Estimates, from a fitted model

Columns: ML-estimated formation enthalpy [eV per atom]; ML-estimated volume per atom [Å³]
U5Sb3 | -0.52, 26.8
Pa5O9 | -3.7, 14.05
TaPu12 | -0.15, 22.1
UCsBrO3 | -2.8, 23.7
ThCo2 | -0.25, 16.50
Nd2.94Th0.06Fe5O12 | -2.6, 12.48
ThO | -3.1, 16.29
Np3S4 (I-43d) | -1.9, 21.5
U3Cd5 | -0.04, 23.6
NpSi3 | -0.40, 16.69
Am2Se3 | -2.0, 25.3
Pt4Sn12U3Ca2 | -0.60, 23.5
Cr2PuNa2S6 | -1.3, 20.0
Po2AuI7 | -0.20, 40.1
PuNaRb2F6 | -3.5, 17.90
Np2Te5 | -1.0, 29.1